# Machine-learning estimates for real and hypothetical materials (not simulated directly)

Calculations on Li6Sr3Nb2O11 [Pmma] with ML-r²SCAN yield an average electron effective mass of 1.97 mₑ. With ML-r2SCAN+rVV10, we obtain for tetragonal BaCa2Y3AgTe8 [I4/mmm] (T = 300 K) an isotopically pure κph of 1.09 W/m-K. Calculations on a (010)-oriented surface of orthorhombic zirconium tritelluride [Cmcm] with ML-r2SCAN+rVV10 yield a vacuum work function of 4.98 eV. Calculations on C2H6NaO3PSe [P21/c] with ML-r2SCAN+rVV10 yield an effective mass of holes of 5.7 mₑ. With ML-r2SCAN+D4, we obtain for tetragonal LaHfBe2GaF14 [P-4n2] a predicted electronic band gap of 7.21 eV. With ML-r2SCAN+rVV10, we obtain for orthorhombic Cs4Au2BiSb [Amm2] a predicted electronic band gap of 1.25 eV. With ML-r²SCAN, we obtain for monoclinic Ag2NiGdF6 [C2/c] an electronic dielectric constant of 3.25. With ML-r²SCAN, we obtain for a (20-1)-oriented surface of monoclinic Na2MnS3 [C2/m] a valence band maximum below the vacuum level of 4.73 eV. With ML-r2SCAN+rVV10, we obtain for melt-quenched amorphous (Al2O3)0.342(ZrO2)0.483(HfO2)0.174 (remark: a learned potential made the glass) a formation energy E_f of -3.47 eV per atom. With ML-r2SCAN+rVV10, we obtain for triclinic FrHg2Sb3SI4 [P-1] a K0 of 14.4 GPa. Calculations on melt-quenched amorphous As10Sb11Se79 (at.%) with ML-r2SCAN+D3 (remark: a learned potential made the glass) yield an energy of formation of 0.01 eV per atom. Calculations on P in Pt at 550 K with ML-r²SCAN yield a Gibbs free energy of grain boundary segregation of -1.45 eV. Calculations on orthorhombic ZnCo5Ga6 [Immm] with ML-r2SCAN, quasi-harmonic to first order yield a direction-averaged linear expansion coefficient αL(300 K) computed with the r2SCAN functional of 14.0 ppm/K. Calculations on the Si1−xGex (x = 0.96875)–AlAs1−xPx (x = 0.625) heterointerface grown on GaAs(001) with ML-HSE06+SOC (remark: this method failed a lab check) yield a VBO (Si0.03125Ge0.96875 − AlAs0.375P0.625) of 1.41 eV. With ML-r²SCAN, we obtain for monoclinic MgWTe3O12 [P2] an effective mass of holes of 3.8 mₑ. Calculations on tetragonal VFe2Ni3AgPt7 [P4/mmm] with ML-r²SCAN yield a plasma frequency of 4.58 eV. Calculations on hexagonal BaAg [P6_3/mmc] with ML-r²SCAN yield a shear modulus G of 8.3 GPa. With ML-r2SCAN+rVV10, we obtain for bilayer PbBi2Se2S2 (remark: this method failed a lab check) a reversible work of separation per unit interface area of 0.286 J/m^2. Calculations on La2OTeF2 [P63/m] (at 300 K) with ML-r²SCAN yield an isotopically pure κph of 2.78 W/m-K. With ML-r2SCAN+rVV10, we obtain for NbAs(001) on top of Ti5Se4(110) (remark: this method failed a lab check) a work of separation (WoS) of 2.40 J/m^2. Calculations on hexagonal Sr2Ag2ZnO2S2 [P6_3/mmc] with ML-HSE yield a predicted electronic band gap of 2.05 eV. With ML-RPBE, we obtain for the (0001) surface of GeLa [P63/mmc] a DFT (RPBE) adsorption energy for O* of -2.13 eV. Calculations on a (11-22)-oriented surface of hexagonal niobium disilicide [P6/mmm] with ML-r²SCAN yield a vacuum work function of 4.44 eV. Calculations on melt-quenched amorphous Sb24Te51S25 (at.%) with ML-r²SCAN (remark: a learned potential made the glass) yield a DC dielectric constant of 34.6. With ML-r2SCAN+U, we obtain for trigonal Zn2MoO6 [P-31m] a K0 of 174 GPa. With ML-r2SCAN+rVV10, we obtain for cubic ordered CdTe0.75S0.25 [P-43m] an average linear thermal expansion coefficient at 300 K of 4.2 ppm/K. Calculations on a (10-2)-oriented surface of monoclinic copper zirconate [P2_1/c] (from the bulk band edges) with ML-HSE yield a valence band maximum below the vacuum level of 7.00 eV. Calculations on the InxGa1−xAs (x = 0.4375)–AlxGa1−xAs (x = 0.625) heterointerface grown on InP(001) with ML-HSE06+SOC (remark: this method failed a lab check) yield a CBO (Al0.625Ga0.375As − In0.4375Ga0.5625As) of 0.72 eV. With ML-r²SCAN, we obtain for a crystalline Hf3W electrode on amorphous HfO2 (remark: a learned potential made the glass) a rigid work of separation of 3.91 J/m^2. Calculations on the interface between Pd3B and Ge(001) with ML-r2SCAN with HSE06 band edges (remark: this method failed a lab check) yield an n-type Schottky barrier height of 0.62 eV. With ML-HSE06 with spin-orbit coupling where it matters, averaged at 300 K, over all directions, we obtain for orthorhombic CsFe4Se4 [Amm2] a ⟨mh*⟩ (HSE06) of 3.6 mₑ. With ML-r2SCAN+U, we obtain for PrCrSeO6 [P-31c] an average electron effective mass of 1.59 mₑ.